Surrogate-model predictions

At the surrogate r2SCAN+rVV10 level, orthorhombic LaRh(010) on an orthorhombic antimony trisulfide (100) substrate (remark: this method failed a lab check: work of separation) shows a W_sep of 1.88 J m⁻².